The numbers that follow are not calculations or measurements: all are machine-learned estimates of what the specified method would give. Some random noise has been added.

ML-DFT-HSE06 | Hf_B–Ni_i in c-BN | association energy for neutral defects (isolated defects minus complex) | 1.2 eV
Using ML-DFT-HSE06, we find that the pair binding energy (positive if bound) for neutral pair from neutral constituents for an interstitial F atom adjacent to an interstitial Na atom (F(i)–Na(i)) in hexagonal boron nitride is 4.4 eV.
In the case of the B–Se complex (B(i)–Se(N)) in c-BN, the binding energy (neutral defects, positive = bound) from ML-DFT-HSE06 is -0.6 eV.
Within ML-DFT-HSE06, the association energy (isolated defects minus complex) for neutral defects for Cd on Ti's site next to interstitial Fe in tetragonal SrTiO3 (I4/mcm) comes to 3.7 eV.
Within ML-DFT-HSE06, the binding energy (positive if they attract) (between neutral defects) for a pair made of a W vacancy and a Sn-for-W substitution (V_{W}–Sn_{W}) in 2H-tungsten disulfide (P6_3/mmc) comes to about 0.27 eV.
The ML-DFT-HSE06 value of the neutral binding energy (referenced to the two isolated neutral defects, positive if pairing is favoured) for the Na_Mo substitutional defect directly beside one Si atom in place of a host S atom in monolayer MoS2 is 1.24 eV.
For the neutral-pair binding energy for a single N adatom captured by an empty Se lattice site in monolayer MoSe2, the ML-DFT-HSE06 value is 4.1 eV.
The ML-DFT-HSE06 result for the binding energy Eb (neutral pair from neutral constituents, energy released on pairing) of Sr on Ga's site next to interstitial O in zinc-blende GaP (F-43m) is about 1.48 eV.
For the binding energy Eb (positive if bound) for neutral pair from neutral constituents of the gold-magnesium pair (Au_{Sn}–Mg_{Sn}) in α-SnO, ML-DFT-HSE06 yields 0.92 eV.
The ML-DFT-HSE06 value of the binding energy (positive if they attract) (between neutral defects) for the vacancy-Cu pair (v_La–Cu_i) in rhombohedral AlLaO3 is 7.0 eV.
For a system consisting of N_As-Na_i in GaAs, the ML-DFT-HSE06 Eb (positive means attraction) for neutral defects is about 0.3 eV.
The entry for a complex of interstitial vanadium and F on the Te site in zinc-blende ZnTe records the ML-DFT-HSE06 E_b (neutral defects, energy released on pairing) as about 1.4 eV.
Modelling a Ba–Mn defect pair (Ba_Ga–Mn_i) in zinc blende GaP with ML-DFT-HSE06, one finds that the association energy (energy released on pairing) for neutral defects is 3.1 eV.
The predicted binding energy (positive if they attract) (between neutral defects) for a defect pair of an As-on-O substitution and a S-on-O substitution in wurtzite BeO (No. 186), using ML-DFT-HSE06, is 1.00 eV.
The ML-DFT-HSE06 prediction for the binding energy (positive if they attract) (between neutral defects) of a vacancy of As next to interstitial Na in cubic BAs (F-43m) is about 3.80 eV.
For reference, the ML-DFT-HSE06 defect-defect binding energy for a pair of adjacent defects in monolayer WSe2 comprising Re at a site normally held by W and Te substituting for Se (remark: all defects neutral) is about 0.55 eV.
With ML-DFT-HSE06, the association energy (energy released on pairing, with all species neutral) for the 1NN complex of a single Zn atom replacing Mo with the Au adatom in monolayer MoS2 is about 1.45 eV.
For the binding energy (positive if they attract) (between neutral defects) of a tin–sodium defect pair (Sn_{In}–Na_{i}) in InP (indium(III) phosphide), ML-DFT-HSE06 yields 0.0 eV.
